Rough figures, taken from calculations and perturbed at random

β-silicon nitride, defect pair of a P dopant on a Si site and an interstitial O atom (P$_{Si}$–O$_{i}$)
functional: approximate DFT-HSE06
(0/−1) level relative to the valence band maximum: 1.31 eV

hexagonal germanium oxide, defect pair of a missing O atom and an interstitial H atom (V$_{O}$–H$_{i}$)
functional: approximate DFT-HSE06
(+1/−1) level relative to the valence band maximum: 4.11 eV

alpha-quartz SiO2 [P3221], S on O's site next to S on O's site
functional: approximate DFT-HSE06
(+1/0) level relative to the valence band maximum: 1.91 eV

monoclinic zirconium oxide [#14], defect pair of a Ca dopant on a Zr site and a N dopant on an O site (Ca$_{Zr}$–N$_{O}$)
functional: approximate DFT-HSE06
(+2/+1) level relative to the valence band maximum: 1.7 eV